Surrogate-model predictions

At the ML-estimated r²SCAN+rVV10 level, RbNdO2(0001) with an Os(0001) overlayer (remark: this method failed a lab check: work of separation) shows an ideal work of separation of 0.61 J/m^2.
At the ML-estimated r²SCAN+rVV10 level, a film of Pt(001) on Li2CO3(001) (zabuyelite type) (remark: this method failed a lab check: a work of adhesion's change between two substrates) shows an ideal work of separation of 0.53 J/m^2.
At the ML-estimated r²SCAN+rVV10 level, I-42d CuAlTe2(110) on Fm-3m Cs2ZrCl6(110) shows an ideal work of separation of 0.19 J/m^2.
At the ML-estimated r²SCAN+rVV10 level, FeP2(001) with a LuPd(110) overlayer (remark: this method failed a lab check: work of separation) shows an ideal work of separation of 3.32 J/m^2.
According to ML-estimated r²SCAN+rVV10, MnF2(110) with a KAs(001) overlayer has an ideal work of separation of 0.74 J/m^2.
At the ML-estimated r²SCAN+rVV10 level, hexagonal BN(0001) with a FeNi(100) overlayer (remark: this method failed a lab check: work of separation) shows an ideal work of separation of 0.37 J/m^2.
At the ML-estimated r²SCAN+rVV10 level, a film of Ag(111) on ZnGa2O4(001) (spinel type) (remark: this method failed a lab check: a work of adhesion's change between two substrates) shows an ideal work of separation of 1.07 J/m^2.
At the ML-estimated r²SCAN+rVV10 level, BeTe(111)B with an AlTi4N3(0001) overlayer (remark: this method failed a lab check: work of separation) shows an ideal work of separation of 2.4 J/m^2.
According to ML-estimated r²SCAN+rVV10, CuAlTe2(103) with a Cu2HgSiTe4(103) overlayer has an ideal work of separation of 0.94 J/m^2.
According to ML-estimated r²SCAN+rVV10, Hf5Ge3(10-11) with a Ti2InN(0001) overlayer has an ideal work of separation of 3.56 J/m^2.
At the ML-estimated r²SCAN+rVV10 level, a film of CuAu(101) on AlF3(01−12) (rhombohedral trifluoride type) (remark: this method failed a lab check: a work of adhesion's change between two substrates) shows an ideal work of separation of 0.45 J/m^2.
According to ML-estimated r²SCAN+rVV10, PdGe(111) with a Ti3AlN(110) overlayer has an ideal work of separation of 4.11 J/m^2.
According to ML-estimated r²SCAN+rVV10, Pnma PdSi(101) on I4/mcm Ni2B(101) has an ideal work of separation of 3.55 J/m^2.
According to ML-estimated r²SCAN+rVV10, SrY2O4(100) with a V2O5(001) overlayer has an ideal work of separation of 0.83 J/m^2.
According to ML-estimated r²SCAN+rVV10, FeP2(001) with a Ta2Ni(110) overlayer (remark: this method failed a lab check: work of separation) has an ideal work of separation of 5 J/m^2.
According to ML-estimated r²SCAN+rVV10, HfIr3(100) with an Al(110) overlayer has an ideal work of separation of 5.98 J/m^2.